Estimated by a model fitted to DFT

ML-predicted r2SCAN+rVV10 predicts that a ZrRh3(110) [Pm-3m]/Ta2B(101) [I4/mcm] stack has an ideal work of separation of 6.47 J/m².

ML-predicted r2SCAN+rVV10 gives an AlTaO4(001) [Pbcn]/SnSe(100) [Pnma] stack an ideal work of separation of 0.35 J/m².

ML-predicted r2SCAN+rVV10 predicts that P-62m Pd2Ge(10-10) on Fm-3m Co2MnSi(111) has an ideal work of separation of 3.9 J/m².

ML-predicted r2SCAN+rVV10 gives Al(001) on VN(110) (rock salt structure) (remark: this method has passed no lab check, and failed one on pairs that react) an ideal work of separation of 2.7 J/m².

ML-predicted r2SCAN+rVV10 predicts that P6222 TaGe2(0001) on Pnnm CrB4(001) has an ideal work of separation of 3.53 J/m².

ML-predicted r2SCAN+rVV10 predicts that a PtIn2(110) [Fm-3m]/NiSi2(110) [Fm-3m] stack has an ideal work of separation of 2.01 J/m².

ML-predicted r2SCAN+rVV10 gives I4/mmm ZrH2(101) on Fm-3m VN(100) an ideal work of separation of 2.37 J/m².

ML-predicted r2SCAN+rVV10 predicts that Pm-3m RuAl(110) on I4/mmm XeF2(101) (remark: this method failed a lab check: work of separation) has an ideal work of separation of 2.75 J/m².

ML-predicted r2SCAN+rVV10 predicts that a FeAs2(010) [Pnnm]/ZrO2(110) [Pca21] stack has an ideal work of separation of 0.96 J/m².

ML-predicted r2SCAN+rVV10 gives a Sr3SnO(110) [Pm-3m]/InSb(110) [F-43m] stack (remark: this method failed a lab check: work of separation) an ideal work of separation of 0.97 J/m².

ML-predicted r2SCAN+rVV10 gives a NbIr3(110) [Pm-3m]/Sr(0001) [P63/mmc] stack an ideal work of separation of 3.23 J/m².

ML-predicted r2SCAN+rVV10 predicts that rock salt-type CaO(110) with a Pt(001) overlayer (remark: this method failed a lab check: a work of adhesion's change between two substrates) has an ideal work of separation of 2.07 J/m².